Values estimated by a neural network for real and hypothetical materials

[an ML model of the study of adsorption in HSE06+D4 (starting from r2SCAN's structures)] (112)-oriented orthorhombic TiSi3 surface in Immm, No. 71: adsorption energy of F by HSE06+D4 = -1.55 eV